Machine-learning estimates, not calculations

Formula, Space group, Case, Method, Result
HfZrO4, Pc, "Sr on Zr's site next to Zn on Zr's site, an ordered alloy", ML-estimated HSE06, pair binding energy (Sr_Zr(0) + Zn_Zr(-1) → Sr_Zr–Zn_Zr(-1)) 1.22 eV
"SiGe, ordered as zinc blende (the real alloy is random)", -, nearest-neighbour configuration of the Na_i defect and a single C atom replacing Si, surrogate HSE06, pair binding energy at total charge +1 -0.07 eV
alpha-quartz GeO2, -, Cd_Ge-V_Ge complex, ML-HSE06, defect-pair binding energy for Cd_Ge(-1) + v_Ge(0) → Cd_Ge–v_Ge(-1) 2.09 eV
θ-Al2O3, C2/m, Cd_Al-Se_O complex, ML-predicted HSE06, pair binding energy (Cd_Al(-1) + Se_O(+1) → Cd_Al–Se_O(0)) 1.09 eV
cubic BN, -, missing nitrogen atom paired with a lithium interstitial, estimated HSE06, binding energy (positive if they attract) (v_N(-1) + Li_i(+1) → v_N–Li_i(0)) 3.78 eV
wurtzite AlN, -, Mn substituting for Al and O occupying one N site side by side, surrogate HSE06, stabilization energy of the pair in Mn_Al(-1) + O_N(+1) → Mn_Al–O_N(0) 1.11 eV
α-quartz SiO2, P3221, complex of a Cu interstitial and a F interstitial, ML-estimated HSE06, stabilization energy of the pair in Cu_i(+1) + F_i(0) → Cu_i–F_i(+1) 1.93 eV
diamond cubic Si, Fd-3m, Fe_i-Si_i complex, ML-HSE06, charge-conserving binding energy for Fe_i(+1) + Si_i(+1) → Fe_i–Si_i(+2) 0.79 eV